Estimates, from a fitted model

For each compound: ML-estimated lattice thermal conductivity [W m⁻¹ K⁻¹]; ML-estimated hardness [GPa]
In₀.₉₈Tl₀.₀₂AlTe₂ 0.73 1.20
GeSbTe₃ 0.75 1.11
EuS₃Si 1.71 2.61
CeCoSb₂ 3.45 3.80
Cd₀.₂Mn₀.₈Te 1.46 1.15
Bi₃SbSe₇Ge 0.61 1.05
Eu₀.₇₆₈Sr₀.₁₉₂Fe₄Sb₁₁.₉₄ 1.54 4.04